## BaEr₂Pd₆ [I4̄m2, #119]
ML-DFT (r2SCAN) results
small-sphere absorption in water over the 700–1350 nm range: 6.2 μm²/μm³

## CaPd₂Zn₃ [C2/m, #12]
ML-DFT (r2SCAN) results
small-sphere absorption in water over the 700–1350 nm range: 3.3 μm²/μm³

## Y6Mg4CrGeRh4 [I-42m]
ML-DFT (r2SCAN) results
small-sphere absorption in water over the 700–1350 nm range: 5.6 μm²/μm³

## Mn₆MoRh [P4/mmm, #123]
ML-DFT (r2SCAN) results
small-sphere absorption in water over the 700–1350 nm range: 3.5 μm²/μm³

## CaAgAl₂W [Imm2, #44]
ML-DFT (r2SCAN) results
small-sphere absorption in water over the 700–1350 nm range: 5.7 μm²/μm³

## Sc₃Pt₄P₄ [Immm, #71]
ML-DFT (r2SCAN) results
small-sphere absorption in water over the 700–1350 nm range: 5.6 μm²/μm³

## Ba₄Pd₁₂Sn [Im3̄m, #229]
ML-DFT (r2SCAN) results
small-sphere absorption in water over the 700–1350 nm range: 6.5 μm²/μm³

## Ba₄Zn₃Si [Pmm2, #25]
ML-DFT (r2SCAN) results
small-sphere absorption in water over the 700–1350 nm range: 7.9 μm²/μm³

## Ga₅ZnSn [P4/mmm, #123]
ML-DFT (r2SCAN) results
small-sphere absorption in water over the 700–1350 nm range: 1.0 μm²/μm³

## Ca₃PdSb₄ [P6/mmm, #191]
ML-r²SCAN+rVV10 results
small-sphere absorption in water over the 700–1350 nm range: 6.0 μm²/μm³

## RhPt₂Ga₈ [C2/m, #12]
ML-DFT (r2SCAN) results
small-sphere absorption in water over the 700–1350 nm range: 4.4 μm²/μm³

## Sc₆Ta₁₁TiNb₅In₄ [P4̄2m, #111]
ML-DFT (r2SCAN) results
small-sphere absorption in water over the 700–1350 nm range: 4.5 μm²/μm³